According to ML-r²SCAN+rVV10, amorphous Zr93Ir7 oxide (remark: a learned potential made the glass) has a dens. of 5.76 g/cm3.
At the ML-r²SCAN+rVV10 level, a-Ta13.1Hf7Zr6.7La5.1O68 (remark: a learned potential made the glass) shows a dens. of 7.52 g/cm3.
According to ML-r²SCAN+rVV10, a-Hf23.3Mg5.5Y5.1Al2.6O63.6 (remark: a learned potential made the glass) has a dens. of 7.88 g/cm3.
At the ML-r²SCAN+rVV10 level, a-Zr22.1Al10.9Ti2.1O64.9 (remark: a learned potential made the glass) shows a dens. of 4.83 g/cm3.